Ca3Y2MgC9 (P4/mmm) | ML-PBEsol | electron-phonon resistivity at 300 K: 35.5 micro-ohm cm
Tb2Ni6InAl9 (Cmce) | ML-r2SCAN | electron-phonon resistivity at 300 K: 17.5 micro-ohm cm
PrNiGa2 (Cmmm) | ML-r2SCAN | electron-phonon resistivity at 300 K: 35.8 micro-ohm cm
Ti2CN (R-3m) | ML-r2SCAN | electron-phonon resistivity at 300 K: 13.5 micro-ohm cm
Ta11TcGe24 (C2) | ML-r2SCAN | electron-phonon resistivity at 300 K: 78 micro-ohm cm
Yb2ScAlPtAu (R3m) | ML-r2SCAN | electron-phonon resistivity at 300 K: 52 micro-ohm cm
Ho3GeSi4 (P-62c) | ML-PBEsol | electron-phonon resistivity at 300 K: 33.6 micro-ohm cm
Ta2ZnS (P63/mmc) | ML-r2SCAN | electron-phonon resistivity at 300 K: 51 micro-ohm cm